{"formula": "Zr6MnAu2", "sg": "No. 189", "xc": "ML-r2SCAN meta-GGA", "L* value": 79.4}
{"formula": "Pd3Zn", "sg": "No. 64", "xc": "ML-r2SCAN meta-GGA", "L* value": 82.0}
{"formula": "MnRh3", "sg": "No. 187", "xc": "ML-r2SCAN meta-GGA", "L* value": 86.8}
{"formula": "Sc2Cr2Si3N6", "sg": "No. 191", "xc": "ML-r2SCAN meta-GGA", "L* value": 64.5}
{"formula": "Au3PdGa4", "sg": "No. 139", "xc": "ML-r2SCAN meta-GGA", "L* value": 88.7}
{"formula": "Ta8AgIn2", "sg": "No. 71", "xc": "ML-r2SCAN meta-GGA", "L* value": 78.4}
{"formula": "MnFePd14", "sg": "No. 123", "xc": "ML-r2SCAN meta-GGA", "L* value": 85.2}
{"formula": "Sc3Fe3Ag3Sn4", "sg": "No. 194", "xc": "ML-r2SCAN meta-GGA", "L* value": 76.1}
{"formula": "Ca5Sc2Ta3Ti10", "sg": "No. 123", "xc": "ML-r2SCAN meta-GGA", "L* value": 77.6}
{"formula": "Pa6V2Pt11W", "sg": "No. 123", "xc": "ML-r2SCAN meta-GGA", "L* value": 78.2}
{"formula": "SrCuGa", "sg": "No. 129", "xc": "ML-r2SCAN meta-GGA", "L* value": 84.9}
{"formula": "Ca8Sn3SbTe4", "sg": "No. 166", "xc": "ML-r2SCAN+rVV10", "L* value": 62.1}
{"formula": "Sb6SnSe5", "sg": "C2/m", "xc": "ML-r2SCAN+rVV10", "L* value": 84.6}
{"formula": "Pd8In3B2", "sg": "No. 12", "xc": "ML-r2SCAN meta-GGA", "L* value": 78.5}
{"formula": "Sc6Zn4Sn5Pd3Rh2", "sg": "No. 15", "xc": "ML-r2SCAN meta-GGA", "L* value": 76.0}
{"formula": "Ta6CdAu", "sg": "No. 166", "xc": "ML-r2SCAN meta-GGA", "L* value": 80.3}
{"formula": "BaMgCu", "sg": "No. 212", "xc": "ML-r2SCAN meta-GGA", "L* value": 83.3}
{"formula": "Ta3Ni2Mo4As3W", "sg": "P21", "xc": "ML-r2SCAN meta-GGA", "L* value": 79.3}
{"formula": "LaMg4Al2Ni6Pt8", "sg": "No. 38", "xc": "ML-r2SCAN meta-GGA", "L* value": 81.4}
{"formula": "HfTa3Ni2", "sg": "No. 191", "xc": "ML-r2SCAN meta-GGA", "L* value": 81.1}
{"formula": "Ba2Au4GeTa3", "sg": "No. 115", "xc": "ML-r2SCAN meta-GGA", "L* value": 76.2}
{"formula": "Ti3MnRu2", "sg": "No. 123", "xc": "ML-r2SCAN meta-GGA", "L* value": 79.2}
{"formula": "Hf2AlB2", "sg": "No. 139", "xc": "ML-r2SCAN meta-GGA", "L* value": 74.7}
{"formula": "Zr8Al9Ga3Pd4", "sg": "Pmma", "xc": "ML-r2SCAN meta-GGA", "L* value": 79.1}
{"formula": "In6Au5As", "sg": "No. 71", "xc": "ML-r2SCAN meta-GGA", "L* value": 91.4}
{"formula": "Ti6SiSn2", "sg": "No. 42", "xc": "ML-r2SCAN meta-GGA", "L* value": 74.5}
{"formula": "La2Ni2Si", "sg": "No. 71", "xc": "ML-r2SCAN meta-GGA", "L* value": 78.8}
{"formula": "Hg3CuSe4", "sg": "I-42m", "xc": "ML-r2SCAN+rVV10", "L* value": 57.8}
{"formula": "LaSc5Ir4", "sg": "P4/mmm", "xc": "ML-r2SCAN meta-GGA", "L* value": 78.4}
{"formula": "EuTi2Ag2", "sg": "No. 139", "xc": "ML-r2SCAN meta-GGA", "L* value": 78.8}
{"formula": "Ca3Sr4Au4", "sg": "No. 71", "xc": "ML-r2SCAN meta-GGA", "L* value": 87.1}
{"formula": "Ca3TaIn3SiSn3Rh4", "sg": "No. 146", "xc": "ML-r2SCAN meta-GGA", "L* value": 76.4}